These calculated values have been blurred a little, so none is exact

tetragonal SnO, W_{i} diffusion, q=+2, unpaired electrons: 2 by approximate r2SCAN (remark: The search reached its limit of time before it had tried every likely hop, so a lower path is likelier than usual; r2SCAN's barrier changed by +0.36 eV from the smaller supercell to the larger, so it may not be converged in the cell's size; If the spin changes on the way, to 0 unpaired electrons, the barrier in r2SCAN could be as low as 2.15 eV; If the spin changes on the way, to 0 unpaired electrons, the barrier in HSE06 could be as low as 2.08 eV) -> 2D migration barrier in the (0 0 1) plane 2.69 eV
β-Ga2O3, Cr_{i} diffusion, q=+3, unpaired electrons: 3 by approximate r2SCAN (remark: In r2SCAN a form with the displaced host atom further from the guest, or the host further rearranged, lies up to 0.3 eV below the lowest compact form; By the program's test, r2SCAN's top is a crossing of two electronic states, and not a smooth saddle) -> migration barrier along [0 0 1] 0.94 eV
MgO (Fm-3m), Ga migration by the interstitial mechanism, rock-salt, charge +1 by approximate r2SCAN -> migration barrier in all three dimensions 1.13 eV
ordered ferroelectric Hf0.5Zr0.5O2, La_{i} diffusion, q=+3 by approximate r2SCAN (remark: r2SCAN's barrier changed by -0.43 eV from the smaller supercell to the larger, so it may not be converged in the cell's size; In r2SCAN a form with the displaced host atom further from the guest, or the host further rearranged, lies up to 0.4 eV below the lowest compact form; The r2SCAN search in 96 sites also met a path whose top is at only about 2.9 eV; The lowest form's or the saddle's largest moves, in the smaller cell and then in HSE06, add up to over 0.8 Å, so HSE06's value is less sure) -> migration barrier along [0 0 1] 3.22 eV
bixbyite In2O3, Ni_{i} diffusion, q=+2, unpaired electrons: 2 by approximate HSE06 -> migration barrier in all three dimensions 1.26 eV
rhombohedral LaAlO3, Sb_{i} diffusion, q=+3 by approximate r2SCAN -> migration barrier in all three dimensions 1.84 eV
rutile TiO2, Ru_{i} diffusion, q=+4, unpaired electrons: 2 by approximate r2SCAN (remark: r2SCAN's barrier changed by -0.53 eV from the smaller supercell to the larger, so it may not be converged in the cell's size) -> 2D migration barrier in the (0 0 1) plane 1.72 eV
diamond-cubic C, Mn_{i} diffusion, q=+1 by approximate HSE06 -> migration barrier in all three dimensions 1.98 eV
zinc-blende InP, vacancy-mediated N diffusion on the P sublattice, q=-1 by approximate r2SCAN -> migration barrier in all three dimensions 2.31 eV
diamond-cubic Si, Pd_{i} diffusion, q=0 by approximate r2SCAN -> migration barrier in all three dimensions 0.21 eV
zinc-blende ZnS, Ta_{i} diffusion, q=+2, unpaired electrons: 3 by approximate r2SCAN (remark: If the spin changes on the way, to 1 unpaired electrons, the barrier in r2SCAN could be as low as 1.21 eV; If the spin changes on the way, to 1 unpaired electrons, the barrier in HSE06 could be as low as 1.48 eV) -> migration barrier in all three dimensions 1.57 eV
ZnTe (F-43m), In migration by the interstitial mechanism, zinc-blende, charge +1 by approximate r2SCAN (remark: The lowest form's or the saddle's largest moves, in the smaller cell and then in HSE06, add up to over 0.8 Å, so HSE06's value is less sure) -> migration barrier in all three dimensions 0.81 eV
La2O3 (P-3m1), Ni migration by the interstitial mechanism, hexagonal, charge 0 by approximate r2SCAN -> 2D migration barrier in the (0 0 1) plane 0.78 eV
rock-salt ZrN, C_{i} diffusion by approximate r2SCAN -> migration barrier in all three dimensions 2.21 eV
GeO2 (P42/mnm), Ti migration by the interstitial mechanism, rutile, charge +4 by approximate r2SCAN (remark: In r2SCAN a form with the displaced host atom further from the guest, or the host further rearranged, lies up to 0.3 eV below the lowest compact form) -> migration barrier along [0 0 1] 0.96 eV